Calculated results with some random noise added

{"compound": "h-boron nitride", "space_group": "P63/mmc", "system": "N–H complex (N_{B}–H_{i})", "method": "approximate DFT-HSE06", "remark": "the host may rearrange around N_B–H_i(-1)", "(−/2−) double acceptor level above the valence band [eV]": 4.44}
{"compound": "w-aluminium nitride", "system": "Be–vacancy complex (Be_{Al}–V_{Al})", "method": "approximate DFT-HSE06", "remark": "Be_Al–v_Al(+2) can rearrange into a lower defect; the host may rearrange around Be_Al–v_Al(+2); Be_Al–v_Al(+1) can rearrange into a lower defect; the host may rearrange around Be_Al–v_Al(+1); Be_Al–v_Al can rearrange into a lower defect", "(2+/+) double donor level above the valence band [eV]": 0.84}